Approximate values: calculated results with some random noise added.

We consider the Si0.5Ge0.5/Si(110) heterojunction with Cu incorporated interstitially at the interface (1.19×10¹⁴ atoms/cm²) (remark: the alloy is an ordered stand-in), for which the approximate r²SCAN ΔE (interface interstitial minus main interface site) is about 0.0 eV.
For the metastable (0/+) CTL above the VBM for a complex of an In-for-Ga substitution and the O vacancy (In(Ga)–V(O)) in beta-gallium oxide, the approximate HSE value is 2.04 eV.
The predicted (2-/-) CTL above the VBM for a complex of a Nb-for-Zr substitution and a Sc-for-Zr substitution (Nb(Zr)–Sc(Zr)) in m-zirconia, using approximate r²SCAN, is 4.35 eV.
The Schottky barrier height for electrons for an Al3Sc(111) coating on LaAlO3(10−10), according to approximate r2SCAN+rVV10 with HSE06 band edges, is about 1.42 eV.
Entry for 6H-SiC(000-1) with a TiNi overlayer (remark: this method failed its lab check): approximate r2SCAN with HSE06 band edges Schottky barrier height for electrons = about 0.36 eV.
For the phosphorus dopant replacing silicon at film site 1, next to 1 Ni and 3 Si atoms, in sample 3 of an amorphous Ni0.50Si0.50 contact to silicon, the approximate r2SCAN (VASP, relaxed) ΔΦ_Bn is about -0.19 eV.
If you need the highest TS energy among impurity hops for F migration by the vacancy mechanism in ZrSiO4 (I41/amd, zircon-type, on O's site, paired with a vacancy of O, charge +3) (remark: The r2SCAN search in 324 sites also met a path whose top is at only about 2.3 eV), approximate HSE gives 2.9 eV.
The short answer is that the approximate r2SCAN+rVV10 with HSE06 band edges Schottky barrier height for holes for 1L MoTe2 supported on HfN(100) (remark: this method failed a lab check: a barrier's change between two contacts, against spectra) is about 0.90 eV.
Turning to Ge migration by the vacancy mechanism in W (Im-3m, bcc, on W's site, paired with a vacancy of W), the approximate r²SCAN binding energy of the solute-vacancy pair (positive when bound) amounts to about 0.68 eV.
The E(impurity at interface) − E(impurity in bulk Si) that approximate HSE assigns to the Si0.75Ge0.25/Si(001) heterojunction with Na incorporated interstitially at the interface (1.69×10¹⁴ atoms/cm²) (remark: the alloy is an ordered stand-in) is about -0.19 eV.
For the conduction-band offset (LaAl0.5Y0.5O3 minus BaHf0.75Ge0.25O3) for BaHf0.75Ge0.25O3/LaAl0.5Y0.5O3 on BaHf0.75Ge0.25O3(001) (remark: this method failed a lab check: barrier for electrons), the approximate dielectric-dependent hybrid with spin–orbit coupling value is 0.98 eV.
With approximate r²SCAN, the E_mig for 3D diffusion for Zn hopping between interstitial positions in bixbyite scandium oxide (q=+2) is 0.52 eV.
The table lists the approximate HSE (3-/-) CTL above the VBM for a complex of a Sr-for-Hf substitution and an Y-for-Hf substitution (Sr(Hf)–Y(Hf)) in ferroelectric orthorhombic hafnium oxide as 1.28 eV.
Modelling the In0.25Ga0.75As/GaAs(001) heterostructure with an interfacial As atom replaced by P (1.56×10¹⁴ atoms/cm²) with approximate HSE, one finds that the relative energy (As site in bulk-like In0.25Ga0.75As vs. main interface site) is about 0.1 eV.
For reference, the approximate r²SCAN lowest energy found at a separation of 4.56 Å relative to the nearest-neighbor pair (charge state +3) for a complex of a F-for-O substitution and the O vacancy (F(O)–V(O)) in rhombohedral lanthanum aluminate is about -0.23 eV.
Next is Br as an interstitial at the interface of Si0.75Ge0.25 on Si(001) (1.69×10¹⁴ per cm²) (remark: the alloy is an ordered stand-in), where approximate r²SCAN puts the E(impurity at interface) − E(impurity in bulk Si) at about -0.2 eV.
Within the approximate HSE approximation, the (2+/3+) CTL below the CBM for a complex of a N-for-O substitution and a Ti-for-Zr substitution (N(O)–Ti(Zr)) in monoclinic zirconia takes the value 2.54 eV.
